Values estimated by a neural network for real and hypothetical materials (not calculations).

Formula; Space group; System; Method; Remark; Ionization energy [eV]
TlBaLaSi₃O₉ (010); No. 2; -; ML-r²SCAN; -; 6.0
PbAl₂O₅ (011); No. 63; -; ML-r²SCAN; -; 6.9
Sr₂CeS₄ (100); No. 61; -; ML-r2SCAN+rVV10; -; 5.4
ordered Mg₀.₅Zn₀.₅Se₂ (100); No. 14; -; ML-r2SCAN+rVV10; -; 5.4
ordered Sr₀.₈Ca₀.₂F₂ (310); No. 87; -; ML-r2SCAN+rVV10; -; 7.8
C₁₂H₁₆MoO₇P (201̄); No. 2; -; ML-r2SCAN+rVV10; -; 4.9
NiSmV₂O₈ (100); No. 13; -; ML-r²SCAN; 4f levels left out; 7.4
Hg2Cd2MgTe5; C2; (101) surface; ML-r2SCAN+rVV10; -; 5.5
ScSnSe₃ (0001); No. 162; -; ML-r2SCAN+rVV10; -; 5.9
TaWO₅ (102̄); No. 2; -; ML-r2SCAN+rVV10; -; 5.7
Al₃Si₄SnS₁₂ (102̄); No. 14; -; ML-r2SCAN+rVV10; -; 5.8
AgGa₃P₂Te₂ (001); No. 115; -; ML-r2SCAN+rVV10; -; 4.5
Ba3MoN4; Pbca; (021) surface; ML-r²SCAN; -; 2.3
K₂LiBO₃ (223̄); No. 5; -; ML-r2SCAN+U+rVV10; -; 3.3
CsK(BH₄)₂ (0001); No. 166; -; ML-r²SCAN; -; 6.5
Th3TiSi4O16; Cm; (101) surface; ML-r2SCAN+rVV10; -; 7.0
In₂SnO₄ (101̄0); No. 157; -; ML-r²SCAN; -; 5.5
RbAgHfS3; Cmcm; (130) surface; ML-r²SCAN; -; 4.7
YSbSi2As8Te6; P-1; (01-1) surface; ML-r²SCAN; -; 5.2
Ag₂CrF₈ (111); No. 2; -; ML-r²SCAN; -; 8.3
RbGeTe₂ (011); No. 14; -; ML-r2SCAN+rVV10; -; 4.0
KAlBi; P21/c; (10-3) surface; ML-r²SCAN; -; 3.3
InGeP₃ (001); No. 62; -; ML-r²SCAN; -; 5.0
SrZnCoF₆ (101̄2); No. 156; -; ML-r²SCAN; -; 5.3